Machine-learning estimates, not calculations

ML-predicted HSE06 predicts that a defect pair of an interstitial vanadium atom and Sr on the Al site in α-Al2O3 in R-3c, no. 167 has a binding energy (positive if they attract) (Fermi level at the conduction band's bottom) of 0.16 eV.
estimated HSE06 gives substitutional Be on the Zr site with Cl at a site normally held by O as its nearest neighbour in monoclinic ZrO2 in P21/c a binding energy at E_F = the conduction band's bottom of 1.79 eV.
ML-predicted HSE06 gives Si at a B site next to an Y_B substitution in h-BN a binding energy (positive if they attract) (Fermi level at mid-gap) of 0.5 eV.
estimated HSE06 gives the first-neighbour pair formed by the C-on-O substitution and one Nb atom in place of a host Y atom in cubic Y2O3 an association energy for C_O(+2) + Nb_Y(+2) → C_O–Nb_Y(+4) of 0.15 eV.
estimated HSE06 predicts that the +2 state of Ta(i) in germanium has an activation energy for migration of 1.9 eV.
ML-estimated HSE06 gives the -1 state of Mo_C–V_C pair in SiC (3C) a rate-limiting migration barrier of 4.99 eV.
surrogate r2SCAN predicts that W on C moving with a neighbouring V_C with charge +1 in C in Fd-3m (diamond-cubic) has an energy barrier for diffusion (excluding formation) of 8.24 eV.
surrogate HSE06 gives the Lu_Hf-Sn_Hf pair in ferroelectric orthorhombic HfO2 a pair binding energy (Lu_Hf(-1) + Sn_Hf(0) → Lu_Hf–Sn_Hf(-1)) of 0.06 eV.